| crystal | method | electron Schottky barrier [eV] |
|---|---|---|
| copper(111) on brookite-structured titanium dioxide (001) | ML-r2SCAN+rVV10 with HSE06 band edges | 0.5 |
| Cu3Au(111) on magnesium tungstate (−111) | ML-r2SCAN+rVV10 with HSE06 band edges | 0.8 |
| Zn(0001) on Li2O(110) (antifluorite structure) | ML-r2SCAN+rVV10 with HSE06 band edges | 3.3 |
| Cu(111) on Ga2O3(100) (β-gallia structure) | ML-r2SCAN+rVV10 with HSE06 band edges | 0.6 |
| titanium nitride (001) on lithium chloride (110) | ML-r2SCAN+rVV10 with HSE06 band edges | 2.6 |
| lithium(110) on indium tantalate (010) | ML-r2SCAN+rVV10 with HSE06 band edges | 1.0 |
| zirconium(0001) on lithium metasilicate (100) | ML-r2SCAN+rVV10 with HSE06 band edges | 1.9 |
| chromium(110) on yttrium orthosilicate (001) | ML-r2SCAN+rVV10 with HSE06 band edges | 2.6 |